Properties predicted by machine learning (not first-principles results)

* Ir2 Mg1 O4 (space group Fd-3m, no. 227): ML-DFT-r2SCAN total (electronic + ionic) dielectric constant 9
* Ge2 Te3 (space group C2/c, no. 15): ML-DFT-r2SCAN E_f 0.0 eV per atom
* CaMgAsIO7 (space group P-1), at 300 K: ML-DFT-r2SCAN lattice thermal conductivity κ_pure of isotopically pure material 3.0 W/m·K
* Ac12Hf2Sc4Ge3Te17 (space group Cmmm), (010) surface: ML-RPBE vacuum work function 2.9 eV
* GdB₂–GaSb(100) interface: ML-DFT-r2SCAN interface energy per unit area 0.4 J/m2
* Nb1 O16 Pb1 Sc3 Ti4 (space group P-1, no. 2): ML-DFT-r2SCAN estimated electronic band gap 2.8 eV
* Ac3 In1 S6 (space group Cmc2₁, no. 36), temp. 300 K: ML-r2SCAN+rVV10 lattice thermal conductivity κ_pure of isotopically pure material 2.8 W/m·K
* B1 N1 O4(010) surface (space group P2₁2₁2₁, no. 19): ML-r2SCAN+rVV10 E_surf 0.2 J/m2